Task: estimate the ML-r2SCAN result for CoGeOSe (Pca21).
Answer: conduction-band effective mass 5 mₑ

Q: What does ML-r2SCAN+rVV10 give for KGeO2 (Cmcm)?
A: The conduction-band effective mass is 1.1 mₑ.